# Predictions of a model fitted to DFT

ML-r2SCAN predicts that Pd7Pt2Sb (P4/nmm, #129) has a predicted band gap of 0.00 eV.
ML-r2SCAN gives Mg3Sc2N (P-3m1, #164) a predicted band gap of 0.00 eV.
ML-r²SCAN+rVV10 gives Re14H14O4 (P2_1, #4) a predicted band gap of 0.80 eV.
ML-r2SCAN gives La2Au4Ge3Ga (P-4m2, #115) a predicted band gap of 0.00 eV.